ML estimates for materials that may not exist (not simulated directly):

Crystal & Space group & Method & Remark & Result \\
\hline
ReSi3/a-Al2O3 interface & - & ML-r2SCAN & a learned potential made the glass; this method failed a lab check & WF_eff 4.10 eV \\
amorphous Ta43Ti27Te21Nb9 oxide & - & ML-r2SCAN+rVV10 & a learned potential made the glass & material density 6.02 g/cm^3 \\
Co1 Mo5 V6(011) & Immm & ML-r2SCAN & - & E_vac − E_F 3.94 eV \\
Ag5 Ga1 Zn4 & P4/mmm & ML-r2SCAN & - & ΔE_f 0.00 eV/atom \\